Estimates, from a fitted model

# ML-estimated band gap E_g [electronvolts]
BeBPb$_{6}$ClO$_{8}$, 3.01
ReBiSe$_{4}$, 0.58
Sm3Fe(SO)3, 1.35
KBaBSe$_{4}$, 2.47
CaAuSeF, 1.99
Ba$_{3}$V$_{1.9}$P$_{0.1}$O$_{8}$, 3.57
Rb3AsS4, 2.98
Si$_{0.5}$Ge$_{0.5}$As$_{2}$O$_{7}$, 4.82
MgAg$_{2}$SnS$_{4}$, 2.17
tetragonal CdSiAg$_{2}$Se$_{4}$ (space group I$\bar{4}$), 1.98
BaCo$_{2}$O$_{4}$, 1.22
As$_{2}$CaSi$_{2}$, 0.98
TmAs$_{3}$P$_{2}$Ga$_{4}$, 1.29
AgBS2, 3.36
tetragonal Sr$_{12}$Al$_{13.9}$Ga$_{0.1}$O$_{33}$ (space group I$\bar{4}$), 5.51
Ba$_{3}$Ta$_{0.2}$MgNb$_{1.8}$O$_{9}$, 3.72
In$_{1.03}$Ag$_{0.97}$Se$_{2.6}$, 1.08
Ge$_{0.95}$Sn$_{0.05}$S$_{2}$, 3.34
La$_{4}$Ge$_{3}$Se$_{6}$O$_{6}$, 2.46
Na$_{2}$KN, 1.07
K$_{2}$Ca$_{2}$Ge$_{3}$O$_{9}$, 4.99
Ca$_{2}$Cd$_{0.94}$Mg$_{0.06}$P$_{2}$, 1.97
KGdTe$_{1.96}$S$_{0.04}$, 2.24
Al$_{0.2}$Cd$_{0.9}$Sb$_{0.1}$Te$_{0.8}$, 1.45
Ca$_{0.98}$Ba$_{0.02}$Zn$_{2}$Sb$_{2}$, 0.24
Rb$_{3.8}$Cs$_{0.2}$CdI$_{6}$, 4.06
Al0.72Hg0.28Sb0.45Se0.55, 1.50
CuS$_{2}$V, 0.73
K$_{2}$Hg(SnS$_{3}$)$_{2}$, 2.45
Sn$_{0.2}$Pb$_{0.8}$Se$_{0.74}$S$_{0.26}$, 0.20
Sb$_{0.7}$Bi$_{0.3}$TeI, 0.77
Rb$_{6}$SeI$_{4}$, 3.51